Surrogate-model predictions

Task: estimate the surrogate r2SCAN+rVV10 result for cubic TiC (100) on chalcopyrite AgInTe₂ (110) (remark: this method failed a lab check: work of separation).
Answer: ideal work of separation (W_sep) 0.75 J/m²

Q: What does surrogate r2SCAN+rVV10 give for tetragonal Ga₂Te₅ (101) on orthorhombic SrZnO₂ (101)?
A: The ideal work of separation (W_sep) is 0.55 J/m².

Task: estimate the surrogate r2SCAN+rVV10 result for tetragonal Co₂B (101) on rhombohedral Zr₃O (112̄3).
Answer: ideal work of separation (W_sep) 4.57 J/m²

Q: What does surrogate r2SCAN+rVV10 give for tetragonal RbN₃ (100) on rhombohedral RbSmO₂ (0001)?
A: The ideal work of separation (W_sep) is 0.35 J/m².

Task: estimate the surrogate r2SCAN+rVV10 result for cubic Ir (111) on orthorhombic Zr₂Se (010).
Answer: ideal work of separation (W_sep) 4.63 J/m²

Task: estimate the surrogate r2SCAN+rVV10 result for cubic TiIr₃ (100) on cubic TmMg (110).
Answer: ideal work of separation (W_sep) 4.48 J/m²

Q: What does surrogate r2SCAN+rVV10 give for Cmcm NbB(111) on P21/c Pt5Se4(001)?
A: The ideal work of separation (W_sep) is 2.69 J/m².

Task: estimate the surrogate r2SCAN+rVV10 result for skutterudite IrAs₃ (100) on hexagonal LaSeF (101̄0).
Answer: ideal work of separation (W_sep) 0.51 J/m²

Task: estimate the surrogate r2SCAN+rVV10 result for Im-3m Cr(100) on P6/mmm ThNi2(10-11).
Answer: ideal work of separation (W_sep) 2.98 J/m²

Task: estimate the surrogate r2SCAN+rVV10 result for Pm-3m TmAu(110) on Pnma Sr3GeO(100) (remark: this method failed a lab check: work of separation).
Answer: ideal work of separation (W_sep) 1.16 J/m²

Task: estimate the surrogate r2SCAN+rVV10 result for cubic TiW (100) [bcc (100)] on tetragonal FePt (001).
Answer: ideal work of separation (W_sep) 5.15 J/m²

Task: estimate the surrogate r2SCAN+rVV10 result for Pnma SrRuO3(100) on P213 FeSi(110) (remark: this method failed a lab check: work of separation).
Answer: ideal work of separation (W_sep) 2.27 J/m²

Task: estimate the surrogate r2SCAN+rVV10 result for wurtz-stannite Cu₂MgSiSe₄ (010) on cubic HgF₂ (111).
Answer: ideal work of separation (W_sep) 0.98 J/m²

Q: What does surrogate r2SCAN+rVV10 give for rhombohedral PdCoO₂ (011̄2) on rhombohedral NaLuS₂ (0001) (remark: this method failed a lab check: work of separation)?
A: The ideal work of separation (W_sep) is 0.59 J/m².

Task: estimate the surrogate r2SCAN+rVV10 result for pyrochlore Bi₂Ru₂O₇ (111) on trigonal Ge₂As₂Te₅ (0001) (remark: this method failed a lab check: work of separation).
Answer: ideal work of separation (W_sep) 0.71 J/m²

Q: What does surrogate r2SCAN+rVV10 give for cubic PbTe (100) on orthorhombic KAs (001)?
A: The ideal work of separation (W_sep) is 0.45 J/m².

Task: estimate the surrogate r2SCAN+rVV10 result for trigonal Ti₂O (011̄1) on rutile-type RuO₂ (101).
Answer: ideal work of separation (W_sep) 4.57 J/m²

Task: estimate the surrogate r2SCAN+rVV10 result for rhombohedral NaLuS₂ (0001) on tetragonal LuPO₄ (100).
Answer: ideal work of separation (W_sep) 0.41 J/m²

Q: What does surrogate r2SCAN+rVV10 give for rock-salt ThGe (100) on TaN (112̄0) (P6̄2m)?
A: The ideal work of separation (W_sep) is 2.03 J/m².

Q: What does surrogate r2SCAN+rVV10 give for cubic CoSi₂ (111) on face-centered cubic Ag (111)?
A: The ideal work of separation (W_sep) is 2.27 J/m².

Task: estimate the surrogate r2SCAN+rVV10 result for hexagonal LaGa₂ (0001) on cubic AlSb (111)B (remark: this method failed a lab check: work of separation).
Answer: ideal work of separation (W_sep) 2.18 J/m²

Q: What does surrogate r2SCAN+rVV10 give for Pn-3m Ag2O(100) on Fm-3m PbS(100)?
A: The ideal work of separation (W_sep) is 1.35 J/m².

Q: What does surrogate r2SCAN+rVV10 give for orthorhombic V₃B₄ (001) on tetragonal RbAgO (110) (remark: this method failed a lab check: work of separation)?
A: The ideal work of separation (W_sep) is 2.38 J/m².

Task: estimate the surrogate r2SCAN+rVV10 result for cubic SrTl (100) on cubic SrZrO₃ (110) (remark: this method failed a lab check: work of separation).
Answer: ideal work of separation (W_sep) 1.01 J/m²